Estimates, from a fitted model

For each compound: ML-estimated band gap energy [eV]; ML-estimated linear coefficient of thermal expansion [10⁻⁶ K⁻¹]
Bi1.8As0.2S3 | 1.3 16.7
orthorhombic CuTbBaS3 (Cmcm, no. 63) | 2.3 13.9
ZnTi0.2Sn0.8O3 | 3.7 8.8
Ba4Ga4Sn0.95Pb0.05Se12 | 2.2 12.5
OPtC4N4 | 4.5 12.0
LiNb0.82Ta0.18O3 | 3.9 13.8
Sc2Si3Pb3SeO11 | 3.2 8.4
Sr7Si6GeN14 | 4.1 8.9
Eu2S3 | 1.7 13.8
Cs3Sb0.4N0.6 | 0.9 36.4
Bi2Se0.6S2.4 | 0.9 15.3
RbV2O5 | 1.0 18.0
ClTaBr2F6 | 3.1 30.8
monoclinic Ni3P2S8 (P21/c, no. 14) | 1.7 14.3
Eu0.8007Sr7.2063Ge2.043Bi7.949Se24 | 0.9 15.5
InSb2Se4Cl | 1.4 19.9